Estimates, from a fitted model

For each compound: ML-estimated formation enthalpy [eV per atom]; ML-estimated bulk modulus [GPa]; ML-estimated volume per atom [Å³]; ML-estimated thermal conductivity [W/(m K)]
Mo<sub>5</sub>Na<sub>2</sub>O<sub>16</sub>: -2.00, 47.5, 13.54, 2.28
SrMnPdO4: -2.00, 118, 12.79, 3.61
PbCu2(P2O7)2: -1.96, 58, 12.33, 3.09
PbBeO<sub>3</sub>: -1.74, 158, 11.01, 7.4
Ce2I4O13: -1.42, 45.3, 15.85, 1.48
Cr<sub>3</sub>ErNa<sub>4</sub>F<sub>16</sub>: -3.24, 52, 13.00, 1.82
Y<sub>6</sub>N<sub>5</sub>: -1.78, 149, 15.74, 15.3
Fe<sub>2</sub>Rb<sub>3</sub>S<sub>11</sub>Ta<sub>3</sub>: -1.18, 28.0, 24.7, 1.03
SiH4OBr: -0.68, 9.3, 14.78, 1.41
Ba<sub>2</sub>GeO<sub>4</sub>: -2.83, 74, 17.03, 2.17
Ir<sub>3</sub>Sm: -0.55, 197, 17.63, 9.6
Ru<sub>2</sub>PdCa<sub>8</sub>Cl<sub>2</sub>O<sub>18</sub>: -2.25, 86, 13.49, 1.86
AlRu<sub>3</sub>: -0.22, 247, 13.73, 20.2
NiSiO3: -2.38, 141, 10.12, 7.1
AlNdAs<sub>2</sub>: -1.10, 78, 22.7, 2.91
CsAuBr4: -0.88, 10.7, 35.5, 0.391
As<sub>3</sub>C<sub>3</sub>N<sub>2</sub>Cl<sub>21</sub>: -0.37, 7.8, 26.0, 0.91
ScI<sub>3</sub>: -1.40, 13.9, 38.3, 1.24
Ga<sub>5</sub>AgTe<sub>8</sub>: -0.42, 35.0, 30.3, 1.54
ZnRu (No. 194): -0.07, 185, 13.75, 43.0
Au<sub>2</sub>Hf: -0.60, 167, 18.02, 10.9
AuCu<sub>3</sub>S<sub>2</sub>: -0.21, 74, 16.72, 0.83
IF<sub>3</sub>: -1.33, 13.5, 17.30, 1.14
MnNd<sub>2</sub>N<sub>3</sub>: -1.38, 147, 14.06, 4.23
GeC<sub>3</sub>Br<sub>11</sub>: -0.14, 7.3, 31.8, 1.04
Pt<sub>2</sub>SnGa<sub>2</sub>Li<sub>2</sub>Se<sub>10</sub>: -0.67, 37.4, 23.4, 1.49
Gd2Bi: -0.84, 54, 30.0, 5.3
NiY<sub>2</sub> (No. 180): -0.31, 58, 24.2, 2.64
ZnSb<sub>2</sub>S<sub>4</sub>: -0.46, 25.3, 23.7, 1.17
Sb<sub>2</sub>SeO<sub>2</sub>: -1.03, 53, 18.18, 1.49
Bi<sub>3</sub>Cu<sub>11</sub>: 0.07, 93, 15.13, 37.5
Gd5Mo0.75Sb2.25: -0.82, 58, 27.9, 1.55